ML-r2SCAN+rVV10 gives bilayer Bi2Te3 (remark: this method failed a lab check) a separation energy per unit area of 0.301 J m⁻².
ML-r2SCAN+rVV10 predicts that 2L-TiFeTe₂ (remark: this method failed a lab check) has a separation energy per unit area of 0.351 J m⁻².
ML-r2SCAN+rVV10 predicts that bilayer Sb2NiS6 (remark: this method failed a lab check) has a separation energy per unit area of 0.281 J m⁻².
ML-r2SCAN+rVV10 predicts that 2L-NiC₂N₂Se₂ (remark: this method failed a lab check) has a separation energy per unit area of 0.231 J m⁻².